compound & space group & method & crystal binding energy relative to isolated atoms [eV/atom] \\
\hline
cesium rubidium yttrium fluoride CsRb$_2$YF$_6$ & P2$_1$/c, #14 & ML-r2SCAN+rVV10 & 4.8 \\
La$_4$ZnGeO & Cmcm, #63 & ML-DFT (r2SCAN) & 4.6 \\
intermetallic Ta$_4$TiAlIr$_6$ & Cmmm, #65 & ML-DFT (r2SCAN) & 7.6 \\
B$_2$H$_3$O$_3$SiPb & R-3, #148 & ML-r2SCAN+rVV10 & 5.1 \\
intermetallic Fe$_3$ZnGa$_3$ & Pmm2, #25 & ML-DFT (r2SCAN) & 3.5 \\
chromium nickel boride Cr$_4$Ni$_9$B$_3$ & R-3m, #166 & ML-DFT (r2SCAN) & 4.8 \\
thallium(I) orthovanadate & Imm2, #44 & ML-r2SCAN+rVV10 & 4.6 \\
Ni$_{14}$TePt$_4$SO$_4$ & Immm, #71 & ML-DFT (r2SCAN) & 4.7 \\